Approximate values from a learned model for materials that may not exist

Cd8 Hg7 Pt1 S8 Se8 in P1, no. 1 was studied in ML-r²SCAN+rVV10, where its predicted band-gap energy equals 0.07 eV. Within ML-r²SCAN+rVV10 with HSE06 band edges, P42/mnm MoO2(001) on P-3m1 CaO2H2(0001) (remark: this method failed a lab check) is found to have an n-type Schottky barrier height of 1.77 eV. Cs2LiLuCl6 in Fm-3m was studied in ML-r²SCAN+rVV10, where its effective mass of holes equals 2.03 m_e. Cu1 La1 Ni1 Zn1 in I4̄m2, no. 119 was studied in ML-r²SCAN, where its G equals 20.4 GPa. Ni4B3 on AlGaN2(0001) was studied in ML-r²SCAN, where its energy per unit interface area equals 1.73 J/m2. Cu1 Se4 Tl1 in Pna2₁, no. 33 was studied in ML-r²SCAN+rVV10, where its average lattice thermal conductivity κ_L at room temperature without isotope scattering (Boltzmann transport equation, r2SCAN) equals 0.34 W/mK. Within ML-r²SCAN+rVV10 with HSE06 band edges, Ag(001) on SiO2(101) (α-cristobalite structure) is found to have an n-type Schottky barrier height of 3.43 eV. Within ML-r²SCAN+rVV10 with HSE06 band edges, In incorporated on the Ac sublattice (In_Ac) in Ac1 Cl3 in P6₃/m, no. 176 (remark: further charges may be stable) is found to have a trap level E_t − E_v (+1/0) of 1.13 eV. Within ML-r²SCAN+rVV10, ZrSe₂ monolayer/TaSe₂ is found to have an unrelaxed interfacial cleavage energy of 0.26 J/m2. AgMn2InS4 in I-42m was studied in ML-HSE06 with spin-orbit coupling where it matters, over all directions, where its m_e* equals 0.31 m_e. ScIn3 on ZnSe(001) was studied in ML-r²SCAN, where its energy per unit interface area equals -0.27 J/m2. bilayer HfTeSe was studied in ML-r²SCAN+rVV10 (remark: this method failed a lab check), where its work of separation equals 0.287 J/m2. Within ML-r²SCAN+rVV10 with HSE06 band edges, a tetragonal CdZnTe₂ (100) [zincblende (110)]/zinc-blende ScP (110) junction is found to have a valence band offset (CdZnTe₂ relative to ScP) of 0.53 eV. O6 Pb2 Ti1 Zr1 in P4mm, no. 99 was studied in ML-GW (G₀W₀@r²SCAN), where its predicted band-gap energy equals 3.78 eV. Within ML-HSE06, Al incorporated on the Mg sublattice (Al_Mg) in hexagonal Mg₃BN₃ (remark: further charges may be stable) is found to have a trap level E_t − E_v (+1/0) of 2.42 eV. Within ML-r²SCAN, amorphous silicon yttrium oxide (Y/(Si+Y) = 0.14) (remark: a learned potential made the glass) is found to have a form. energy of -3.02 eV/atom.